These calculated values have been blurred a little, so none is exact.

Applied to a bilayer with PbBi2Te4 on top of ZrSeS (remark: this method failed a lab check: barrier for holes), approximate r²SCAN+rVV10 with HSE06 band edges gives the hole barrier from the lower sheet into the upper as -0.74 eV.
At the approximate r²SCAN+rVV10 with HSE06 band edges level, the hole barrier from the lower sheet into the upper for a bilayer with GeBi2Te4 on top of ZnPS3 (remark: this method failed a lab check: barrier for holes) is about -1.62 eV.
Using approximate r²SCAN+rVV10 with HSE06 band edges, we find that the hole barrier from the lower sheet into the upper for a bilayer with ZrS3 on top of PtTeSe (remark: this method failed a lab check: barrier for holes) is 1.3 eV.
Based on approximate r²SCAN+rVV10 with HSE06 band edges, the hole barrier from the lower sheet into the upper for a bilayer with PtTe2 on top of MoxW1−xSe2 (x = 0.5) (remark: this method failed a lab check: barrier for holes) is estimated at -0.56 eV.
If you need the hole barrier from the lower sheet into the upper for WTeS on MoS2 (remark: this method failed a lab check: barrier for holes), approximate r²SCAN+rVV10 with HSE06 band edges gives about -0.54 eV.
The approximate r²SCAN+rVV10 with HSE06 band edges prediction for the hole barrier from the lower sheet into the upper of PtS2 on PtSSe (remark: this method failed a lab check: barrier for holes) is 1.13 eV.
For a bilayer with ZrSeS on top of HfSe2 (remark: this method failed a lab check: barrier for holes), approximate r²SCAN+rVV10 with HSE06 band edges gives the hole barrier from the lower sheet into the upper as 0.54 eV.
If you need the hole barrier from the lower sheet into the upper for a bilayer with PtSeTe on top of MoTeS (remark: unreliable, as it has next to no gap; this method failed a lab check: barrier for holes), approximate r²SCAN+rVV10 with HSE06 band edges gives -0.96 eV.
Our approximate r²SCAN+rVV10 with HSE06 band edges estimate of the hole barrier from the lower sheet into the upper for WTe2 on WSSe (remark: this method failed a lab check: barrier for holes) is -0.34 eV.
The approximate r²SCAN+rVV10 with HSE06 band edges hole barrier from the lower sheet into the upper for MoTe2 on PtS2 (remark: this method failed a lab check: barrier for holes) is about -1.7 eV.
Turning to PbO on Mo0.25W0.75Te2 (remark: this method failed a lab check: barrier for holes), the approximate r²SCAN+rVV10 with HSE06 band edges hole barrier from the lower sheet into the upper amounts to about 0.8 eV.
Turning to MoS2 on MoTeSe (remark: this method failed a lab check: barrier for holes), the approximate r²SCAN+rVV10 with HSE06 band edges hole barrier from the lower sheet into the upper amounts to about 0.38 eV.
The value we adopt for the approximate r²SCAN+rVV10 with HSE06 band edges hole barrier from the lower sheet into the upper of a bilayer with HgI2 on top of GeBi2Te4 (remark: this method failed a lab check: barrier for holes) is 1.14 eV.
